Approximate values: calculated results with some random noise added.

[approximate r²SCAN] The impurity segregation energy (interface minus bulk In0.25Ga0.75As) for B substituting for Ga or In at the In0.25Ga0.75As/GaAs(001) interface (areal density 1.56 × 10¹⁴ cm⁻²) is -0.01 eV.
Result for 1L-HgI2/1L-In2Se3-tet (remark: this method failed a lab check: barrier for holes), approximate r2SCAN+rVV10 with HSE06 band edges level, valence band offset E_v(In2Se3-tet) − E_v(HgI2): about 0.71 eV.
Approximate HSE06 predicts the impurity segregation energy (interface minus bulk In0.25Ga0.75N) for interstitial H at the In0.25Ga0.75N/GaN(0001) interface (areal density 2.85 × 10¹⁴ cm⁻²) to be -0.1 eV.
The approximate r2SCAN+rVV10 with HSE06 band edges value of the conduction band offset E_c(In2Se3-tet) − E_c(PtTeS) for 1L-In2Se3-tet/1L-PtTeS (remark: unreliable, as it has next to no gap) is about 1.2 eV.
For a system consisting of indium-vacancy-assisted migration of indium-site beryllium in InP (charge state -4) (remark: The guest and the vacancy have formal charges of one sign, so they may repel, and be kept together only by the definition), the approximate r²SCAN three-dimensional migration energy is about 1.63 eV.
With exchange and correlation described by approximate r²SCAN, the ideal work of separation with unrelaxed surfaces for a largely disordered AuLu electrode on a-Al2O3, with 2 O/nm² at the interface (remark: a learned potential made the glass) is about 3.87 J/m^2.
If you need the conduction band offset E_c(Bi2Te3) − E_c(MoSSe) for 1L-Bi2Te3/1L-MoSSe, approximate r2SCAN+rVV10 with HSE06 band edges gives -1.7 eV.
This section concerns lithium diffusing interstitially in MoS2 (P63/mmc, no. 194, bulk 2H, charge state +1), whose energy barrier for migration within the (0 0 1) plane in approximate r²SCAN is about 0.7 eV.
The (−/2−) double acceptor level above the valence band obtained with approximate HSE06 for Ti on Hf's site next to interstitial F in monoclinic HfO2 (P21/c) (remark: Ti_Hf–F_i can rearrange into a lower defect) is about 4.11 eV.
With approximate HSE06, the complex binding energy (energy released on pairing) for neutral pair from neutral constituents for the aluminum–carbon complex (Al_Ga–C_Ga) in GaN is about -0.2 eV.
At the approximate r²SCAN level, the complex binding energy (energy released on pairing) for Mg_Al (q = -1) + N_O (q = -1) → (Mg_Al–N_O) (q = -2) for the magnesium–nitrogen complex (Mg_Al–N_O) in α-Al2O3 (R-3c, no. 167) (remark: Mg_Al–N_O(-2) is lower with its parts further apart) is -1.0 eV.
For 1L-WSi2N4/1L-CdPSe3 (remark: this method failed a lab check: barrier for holes), the valence band offset E_v(CdPSe3) − E_v(WSi2N4) at the approximate r2SCAN+rVV10 with HSE06 band edges level of theory is -0.45 eV.
For a system consisting of 1L-MoS2/1L-ZrS3, the approximate r2SCAN+rVV10 with HSE06 band edges conduction band offset E_c(MoS2) − E_c(ZrS3) is about 0.4 eV.
This section concerns a Σ9(221) rhodium grain boundary with chlorine in interstice 1 and silicon in interstice 2, whose grain boundary segregation energy per defect in approximate r²SCAN is about -1.86 eV.
